At the ML-r2SCAN meta-GGA level, a neutral vacancy on the Sr sublattice in Sr₅Ag₂N (strontium silver nitride) [Fmmm] (Sr-rich regime) shows an E_f of 1.26 eV.
According to an ML model of a learned potential, amorphous Mg48Si47Ti5 oxynitride with 9% N has a mass density ρm of 2.73 g/cm^3.
At the ML-r2SCAN meta-GGA level, a (331) slab of ScPdCuSn intermetallic [F4̄3m] shows a work function φ of 3.99 eV.
According to ML-r2SCAN meta-GGA, Ge and Ru on each other's sites in BaRuGe [P4/nmm] (charge: 0) has an E_f (close antisite pair) of 3.52 eV.
At the ML-r2SCAN+rVV10 level, As₂₂Ge₃Sb₃Se₇₂ glass (remark: a learned potential made the glass) shows a Young's modulus of 14.0 GPa.
According to ML-r2SCAN meta-GGA, a (0001)-oriented Hf₃V₂Zn₅Si₃Ag₂ surface [P6̄2m] has a γ_surf of 1.40 J m-2.
At the ML-r2SCAN meta-GGA level, Cu2SiO5 [C2/c] shows a formation energy of -1.42 eV/atom.
At the ML-r2SCAN+rVV10 level, a two-layer Nb₃IrS₈ slab (remark: this method failed a lab check) shows a work of separation W_sep of 0.354 J m-2.